Estimates, from a fitted model

For each compound: ML-estimated band gap [eV]; ML-estimated modulus of compression [gigapascals]
Li₃EuSi₆O₁₅: 4.0, 78
Cs3Nd1.6Sb0.4Br9: 3.4, 14.2
Cs4Bi2S5: 2.1, 15.9
Dy₂HgS₄: 1.9, 73
KBa₂Nb₃O₁₀: 3.3, 96
K₃Ta₂Ag₃S₇.₉₄Se₀.₀₆: 2.6, 19.3
Sr₀.₅₆Mg₀.₄₄F₂: 10.5, 69
Mn₂Cr₀.₅W₀.₅Al₃O₈: 3.2, 182